About these data: all values are estimated by a machine-learned model of the named method and are neither calculated nor measured. Some random noise has been added.

In the ML-estimated HSE06 description of a cluster of two Se substituted next to a vacancy in diamond-cubic Ge with nickel at an interstitial site attached, the attachment energy (one extra neutral interstitial joining a neutral cluster, positive if bound) is about 2.7 eV.
Note that the ML-estimated HSE06 binding energy (positive if they attract) (between neutral defects) for Fe at an interstitial site neighboring Ni at an interstitial site in zinc-blende Si<sub>0.5</sub>Ge<sub>0.5</sub> (modeled as an ordered alloy) is 0.85 eV.
Within the ML-estimated HSE06 approximation, the binding energy (neutral pair from neutral constituents, > 0 is attractive) for a defect pair of a Fe interstitial defect and substitutional Ru (Fe$_{\mathrm{i}}$–Ru$_{\mathrm{Si}}$) in diamond cubic silicon takes the value 1.56 eV.
In the case of Cd on Si's site next to Ru on Ge's site in zinc-blende SiGe (F-43m, an ordered alloy), the E_b for neutral pair from neutral constituents (energy released on pairing) from ML-estimated HSE06 is -0.1 eV.
System: the complex formed by Pd at an interstitial site and a vanadium-on-Ge substitution in zinc-blende SiGe (F-43m, an ordered alloy); functional: ML-estimated HSE06; binding energy (positive if they attract) (between neutral defects): 1.48 eV.
As for a substitutional aluminum atom complexed with the fluorine interstitial in Ge, the complex binding energy (isolated defects minus complex) for neutral pair from neutral constituents with ML-estimated HSE06 comes out at 0.7 eV.
What does ML-estimated HSE06 give for the binding energy of the complex for neutral pair from neutral constituents (positive = bound) of the (Au(Si)–S(Si)) defect complex in Si (elemental silicon)? 2.0 eV.
If you need the total binding energy (fully separated minus clustered, neutral charge states throughout) for a cluster of one Sn and two Te substituted next to a vacancy in diamond cubic Si (Fd-3m), ML-estimated HSE06 gives 6.4 eV.
Turning to Te on Si's site next to interstitial Pt in diamond cubic Si (Fd-3m), the ML-estimated HSE06 E_b (isolated defects minus complex) for neutral defects amounts to 1.0 eV.
Next is Sc on Si's site next to interstitial Hf in diamond cubic Si (Fd-3m), where ML-estimated HSE06 puts the binding energy (positive if they attract) (between neutral defects) at about 2.7 eV.
Here the E$_{bind}$ (neutral defects, > 0 is attractive) for bismuth on a lattice site complexed with a sodium interstitial (Bi$_{Si}$–Na$_{i}$) in Si is given by ML-estimated HSE06 as 0.3 eV.
For interstitial boron bound to a vacancy decorated with four P on adjacent substitutional sites in diamond-cubic Ge (Fd-3m), we find the ML-estimated HSE06 neutral-interstitial binding energy to be 2.60 eV.
What does ML-estimated HSE06 give for the E_b for neutral defects (> 0 is attractive) of Ge on Si's site next to interstitial Mo in diamond cubic Si (Fd-3m)? 0.1 eV.
The ML-estimated HSE06 interstitial detachment energy (cost of moving the added interstitial far from the cluster, all species neutral) for the defect in Si-I made by adding zinc at an interstitial site to a vacancy decorated with one Ge on adjacent substitutional sites is 5.17 eV.
At the ML-estimated HSE06 level, the binding energy (positive if they attract) (between neutral defects) for an interstitial zirconium atom adjacent to a scandium-on-silicon substitution in zinc blende SiGe (F-43m, modeled as an ordered alloy) is 1.9 eV.
As for a vacancy whose nearest neighbours include two Te in diamond cubic Si after capturing the Au_i defect, the interstitial trapping energy (energy before capture minus energy after, neutral charge states throughout) with ML-estimated HSE06 comes out at 4.0 eV.
With exchange and correlation described by ML-estimated HSE06, the pairing energy (> 0 is attractive) for neutral pair from neutral constituents for Ge-site Fe next to Ge-site F in zinc-blende SiGe (F-43m, ordered arrangement of the alloy atoms) is about 1.4 eV.
